Approximate values: calculated results with some random noise added.

Approximate HSE06 puts the metastable (4+/5+) transition level below the conduction band for C on O's site next to La on Zr's site in monoclinic ZrO2 (P21/c) (remark: the host may rearrange around C_O–La_Zr(+5); C_O–La_Zr(+5) may not be converged) at 2.41 eV.
If you need the solute-vacancy binding energy (positive = attractive) for the Au–vacancy pair moving on the Ni sublattice in fcc nickel (Fm-3m, #225), approximate r2SCAN gives 0.26 eV.
Here the (1-/0) acceptor level above the valence band for N_O in cubic yttrium(III) oxide is given by approximate r2SCAN as 1.2 eV.
Within the approximate HSE06 approximation, the migration energy barrier along the [0 0 1] direction for the N–vacancy pair moving on the O sublattice in α-quartz silicon(IV) oxide (P3221, #154, -1 charge state) (remark: At the highest saddle the closed shell isn't the lowest electronic state) takes the value about 5.01 eV.
Note that the approximate r²SCAN+rVV10 with HSE06 band edges band offset CBM(Mo0.25W0.75S2) − CBM(WTe2) for a W0.75Mo0.25S2/WTe2 heterobilayer is about -0.6 eV.
We consider the β-Ga2O3 (001)/NbAu2 interface (remark: this method failed its lab check), for which the approximate r²SCAN with HSE06 band edges Schottky barrier height for electrons is -0.4 eV.
For the interface segregation energy with respect to a bulk-like site in In0.5Ga0.5P of interfacial N occupying As or P lattice sites in the In0.5Ga0.5P/GaAs(001) heterostructure (0.78 × 10¹⁴ atoms per square centimeter), approximate r2SCAN yields about 0.1 eV.
